Estimated by a model fitted to DFT

{"formula": "diamond-cubic Ge", "sg": "Fd-3m, cubic", "case": "substitutional B impurity next to interstitial vanadium", "xc": "ML-HSE06", "pair binding energy (positive if bound) for B_Ge′ + vanadium_i^•• -> (B_Ge–vanadium_i)^• [eV]": 0.67}
{"formula": "Hf0.5Zr0.5O2 in hafnia's polar orthorhombic form, with Hf and Zr in alternate (001) planes", "case": "Fe on Hf's site next to interstitial Na", "xc": "ML-HSE06", "remark": "shallow levels aren't counted", "location of ε(+2/+1) above the valence band edge [eV]": 0.56}
{"formula": "fluorite CeO2", "case": "Ge in place of one Ce atom paired with a Sc atom occupying a Ce site", "xc": "estimated HSE06", "fixed-charge binding energy for Ge_Ce(0) + Sc_Ce(+1) → Ge_Ce–Sc_Ce(+1) [eV]": 0.65}
{"formula": "monoclinic ZrO2", "sg": "P21/c", "case": "Al on Zr's site next to Be on Zr's site", "xc": "ML-estimated HSE06", "remark": "shallow levels aren't counted", "+1/0 level relative to the VBM [eV]": 0.71}
{"formula": "In0.5Ga0.5As, with In and Ga in alternate (001) planes (the real alloy is mostly random)", "case": "Ag_In-C_As complex", "xc": "ML-HSE06", "remark": "shallow levels aren't counted", "transition level below conduction band (-1/-2) [eV]": 0.28}
{"formula": "bulk 2H-WS2", "case": "Na_W-H_i complex", "xc": "ML-HSE06", "remark": "shallow levels aren't counted", "0/-1 thermodynamic level (from VBM) [eV]": 0.3}
{"formula": "wurtzite AlN", "case": "yttrium at an aluminum site paired with a chromium atom at an interstitial site", "xc": "estimated HSE06", "remark": "shallow levels aren't counted", "(+3/+2) level measured from the valence band maximum [eV]": 0.52}
{"formula": "rhombohedral LaAlO3", "sg": "R-3c", "case": "Ag on La's site next to a vacancy of La", "xc": "estimated HSE06", "remark": "shallow levels aren't counted", "-4/-5 ionization level above the VBM [eV]": 1.78}
{"formula": "rutile SnO2", "case": "Mg_Sn-Ta_Sn complex", "xc": "ML-HSE06", "binding energy (positive if they attract) (Mg_Sn(0) + Ta_Sn(+1) → Mg_Sn–Ta_Sn(+1)) [eV]": 0.52}
{"formula": "hexagonal GaN", "case": "Re_Ga substitution next to a missing N atom", "xc": "surrogate HSE06", "binding energy (positive if they attract) (between neutral defects) [eV]": 2.09}
{"formula": "SiGe", "sg": "F-43m", "case": "Co(i)(0), ordered zinc-blende", "xc": "estimated r2SCAN", "migration enthalpy [eV]": 0.39}
{"formula": "α-CaF2", "case": "substitutional Ba on the Ca sublattice paired with a vacancy on the Ca site", "xc": "ML-HSE06", "binding energy of the complex formed via Ba_Ca(0) + v_Ca(-1) → Ba_Ca–v_Ca(-1) [eV]": 0.59}
{"formula": "wurtzite ZnO", "case": "interstitial Li in the first coordination shell of Br occupying one O site", "xc": "ML-HSE06", "binding energy (positive if they attract) (Br_O(+1) + Li_i(+1) → Br_O–Li_i(+2)) [eV]": -0.36}
{"formula": "A-type La2O3", "case": "1NN complex of the Nb_La substitutional defect with Hf substituting for La", "xc": "ML-predicted HSE06", "remark": "shallow levels aren't counted", "+1/-1 charge-state transition energy above the VBM [eV]": 4.78}
{"formula": "cubic Si (elemental silicon)", "sg": "Fd-3m", "case": "vacancy-assisted diffusion of substitutional vanadium on silicon sites, diamond-cubic, charge state -1", "xc": "surrogate hybrid DFT (HSE06)", "migration barrier [eV]": 1.84}
{"formula": "zinc-blende InP", "case": "one Cl atom in place of a host P atom adjacent to C at an interstitial site", "xc": "ML-predicted HSE06", "fixed-charge binding energy for Cl_P(+1) + C_i(0) → Cl_P–C_i(+1) [eV]": 1.19}